Q: What does ML-r2SCAN+rVV10 give for the (11-26) facet of Ba-Pt-Al compound Ba<sub>2</sub>Pt<sub>2</sub>Al (space group R-3m)?
A: The work function is 2.68 eV.